Q: What does ML-r²SCAN+U and HSE06 give for C<sub>3</sub>Ca<sub>3</sub>Ga<sub>2</sub>Ni<sub>2</sub>O<sub>23</sub>Se<sub>3</sub> (space group C2/c)?
A: The ε<sub>0</sub> − ε<sub>∞</sub> is 5.7.

Q: What does ML-r²SCAN give for NaPrTe₂Se₂O₁₂ (space group R32)?
A: The ε<sub>0</sub> − ε<sub>∞</sub> is 11.2.

Task: estimate the ML-r²SCAN result for SeTe<sub>2</sub>Zn<sub>3</sub> (space group Cc).
Answer: ε<sub>0</sub> − ε<sub>∞</sub> 2.80

Task: estimate the ML-r²SCAN+U and HSE06 result for F<sub>6</sub>TlU (space group R-3).
Answer: ε<sub>0</sub> − ε<sub>∞</sub> 7.1

Q: What does ML-r²SCAN and r²SCAN+rVV10 give for BaI<sub>2</sub>OSr (space group Cm)?
A: The ε<sub>0</sub> − ε<sub>∞</sub> is 5.5.

Task: estimate the ML-r²SCAN and r²SCAN+rVV10 result for MgCd2Se3 (space group Imm2).
Answer: ε<sub>0</sub> − ε<sub>∞</sub> 3.02

Q: What does ML-r²SCAN and HSE06 give for Cl<sub>2</sub>OZn<sub>2</sub> (space group Fddd)?
A: The ε<sub>0</sub> − ε<sub>∞</sub> is 3.59.

Task: estimate the ML-r²SCAN result for Ag<sub>2</sub>F<sub>2</sub>SSr<sub>2</sub>Te (space group P4mm).
Answer: ε<sub>0</sub> − ε<sub>∞</sub> 9.8